Values estimated by a neural network for known or invented materials (not simulated directly).

| Compound | Theory | Remark | Result |
|---|---|---|---|
| interface of CaSn$_{0.25}$Hf$_{0.75}$O$_3$ with LaScO$_3$, pseudomorphic on PbSnO$_3$(001) | an ML model of a dielectric-dependent hybrid with spin–orbit coupling | this method failed a lab check | electron barrier from CaHf$_{0.75}$Sn$_{0.25}$O$_3$ into LaScO$_3$ 0.1 eV |
| β-AlIn0.25Ga0.75O3/β-Al1.25In0.5Ga0.25O3 on β-Al0.25Ga1.75O3(001) | an ML model of a dielectric-dependent hybrid with spin–orbit coupling | this method failed a lab check | electron barrier from β-AlIn$_{0.25}$Ga$_{0.75}$O$_3$ into β-Al$_{1.25}$In$_{0.5}$Ga$_{0.25}$O$_3$ -0.1 eV |